# Machine-learning estimates (not first-principles results)

We ran ML-r²SCAN on the (100) surface of Ca2GeSiN4 [Pc] and found that its valence band maximum below the vacuum level is 3.60 eV.
When a ScZnSbTe(11-20) slab [R3m, rhombohedral] is calculated with ML-r2SCAN+rVV10, the valence band maximum below the vacuum level is 4.74 eV.
When a C7H8O5(100) slab [C2/c, monoclinic] is calculated with ML-r²SCAN, the valence band maximum below the vacuum level is 5.75 eV.
We ran ML-r2SCAN+rVV10 on a La4O5Se(01-12) slab [P-3m1, trigonal] and found that its valence band maximum below the vacuum level is 4.24 eV.
When a CuGeTeO6(110) slab [C2/c, monoclinic] is calculated with ML-r²SCAN, the valence band maximum below the vacuum level is 7.41 eV.
When the (111) surface of Ta2N3F [Fmmm] is calculated with ML-r²SCAN, the valence band maximum below the vacuum level is 6.47 eV.
We ran ML-r2SCAN+rVV10 on a MgAlO4B(210) slab [Pnma, orthorhombic] and found that its valence band maximum below the vacuum level is 6.56 eV.
When an Al4Cs2O7(10-10) slab [P-31m, trigonal] is calculated with ML-r2SCAN+rVV10, the valence band maximum below the vacuum level is 3.80 eV.
When a MgSi5P2(112) slab [P-4m2, tetragonal] is calculated with ML-r²SCAN, the valence band maximum below the vacuum level is 5.03 eV.
We ran ML-r2SCAN+rVV10 on the (11-1) surface of V4CrMoO16 [P2/c] and found that its valence band maximum below the vacuum level is 8.27 eV.
When a TaMgBiO5(310) slab [Pbca, orthorhombic] is calculated with ML-r²SCAN, the valence band maximum below the vacuum level is 6.44 eV.
When a ZnSeO4(100) slab [I41/amd, tetragonal] is calculated with ML-r²SCAN, the valence band maximum below the vacuum level is 8.43 eV.